Estimates, from a fitted model

CoTePO6 is known to have a room-temperature ML-estimated band gap of 3.02 electronvolts. GaAs0.81Bi0.19 is known to have a room-temperature ML-estimated band gap of 0.53 electronvolts. Cs2TbAgBr6 is known to have a room-temperature ML-estimated band gap of 2.32 electronvolts. PbGaS3 (P6_1, No. 169) is known to have a room-temperature ML-estimated band gap of 2.24 electronvolts. CsPr2CuO4 is known to have a room-temperature ML-estimated band gap of 2.22 electronvolts. YAg0.9K0.1ZrS4 is known to have a room-temperature ML-estimated band gap of 2.03 electronvolts. Ba1.8Ce0.2AgSi3 is known to have a room-temperature ML-estimated band gap of 0.25 electronvolts. Al2HgO4 is known to have a room-temperature ML-estimated band gap of 3.83 electronvolts. NdNbO2N is known to have a room-temperature ML-estimated band gap of 1.52 electronvolts. Eu2Mn0.3Zn0.7Ge2S6O is known to have a room-temperature ML-estimated band gap of 2.60 electronvolts. NaV0.77Ta0.23O3 (C2/c, No. 15) is known to have a room-temperature ML-estimated band gap of 2.92 electronvolts. HfS1.6Te0.4 is known to have a room-temperature ML-estimated band gap of 1.53 electronvolts. LaCrIrO6 is known to have a room-temperature ML-estimated band gap of 0.69 electronvolts. Hg2GeTe4 is known to have a room-temperature ML-estimated band gap of 0.52 electronvolts. Ge6TeSe5 is known to have a room-temperature ML-estimated band gap of 0.83 electronvolts. CdAlBrO2 is known to have a room-temperature ML-estimated band gap of 3.58 electronvolts.